{"formula": "Na₄H₃Cl", "sg": "R3̄m", "xc": "ML-r²SCAN", "valence-band hole effective mass [m_e]": 2.36}
{"formula": "S₁₆H₁₁AgF₂N₃O₂Sb", "sg": "P1̄", "xc": "ML-r²SCAN+rVV10", "valence-band hole effective mass [m_e]": 7.8}
{"formula": "LiNbOF4", "sg": "P21/c", "xc": "ML-r²SCAN", "valence-band hole effective mass [m_e]": 14.4}
{"formula": "NpHBr₆", "sg": "P1̄", "xc": "ML-r²SCAN+rVV10", "valence-band hole effective mass [m_e]": 5.5}
{"formula": "Cs₉Ru₃I₂Br₆Cl₁₃", "sg": "I4/mmm", "xc": "ML-r²SCAN+rVV10", "valence-band hole effective mass [m_e]": 5.5}
{"formula": "rubidium sodium hafnium chloride RbNaHfCl₆", "sg": "P3̄1c", "xc": "ML-r²SCAN+rVV10", "valence-band hole effective mass [m_e]": 17.0}
{"formula": "yttrium silver scandium telluride Y₂Ag₃ScTe₆", "sg": "C2/m", "xc": "ML-r²SCAN+rVV10", "valence-band hole effective mass [m_e]": 0.303}
{"formula": "Ca3HfSi2O9", "sg": "P21/c", "xc": "ML-r²SCAN", "valence-band hole effective mass [m_e]": 6.1}